Estimated by a model fitted to DFT

| Crystal | Functional | Remark | W$_{sep}$ [J/m2] |
|---|---|---|---|
| Pm-3m YMg(110) on Pm-3m ZrIr3(100) | ML-estimated r2SCAN+rVV10 | - | 4.5 |
| trigonal NiTe$_{2}$(0001) on top of C15 ScNi$_{2}$(100) | ML-estimated r2SCAN+rVV10 | - | 2.6 |
| orthorhombic Ir$_{2}$Si(001) on top of hexagonal YB$_{2}$(10-11) | ML-estimated r2SCAN+rVV10 | - | 3.9 |
| Fm-3m Rh(111) on R-3m B13C2(0001) | ML-estimated r2SCAN+rVV10 | - | 4.7 |
| hexagonal GaN(0001)A on top of hexagonal ZnO(0001)A | ML-estimated r2SCAN+rVV10 | - | 2.4 |
| trigonal SnS$_{2}$(0001) on top of trigonal Pr$_{2}$O$_{2}$Se(0001) | ML-estimated r2SCAN+rVV10 | - | 0.5 |
| Cmcm SrSn(111) on Fm-3m LaBi(100) | ML-estimated r2SCAN+rVV10 | - | 0.9 |
| Sr(001)/Ti-terminated PbTiO$_{3}$(100) | ML-estimated r2SCAN+rVV10 | this method failed a lab check: a work of adhesion's change between two substrates | 2 |
| orthorhombic W$_{2}$C(101) on top of half-Heusler DyNiSb(110) | ML-estimated r2SCAN+rVV10 | this method failed a lab check: work of separation | 3.1 |
| tetragonal InGaP$_{2}$(100) [zincblende (110)] on top of rhombohedral KErS$_{2}$(10-14) | ML-estimated r2SCAN+rVV10 | - | 0.6 |
| pyrite-type PdSb$_{2}$(110) on top of cubic TbNiSb(110) | ML-estimated r2SCAN+rVV10 | this method failed a lab check: work of separation | 1.9 |
| CsCl-type LiTl(111) on top of fcc Cu(111) | ML-estimated r2SCAN+rVV10 | - | 1.8 |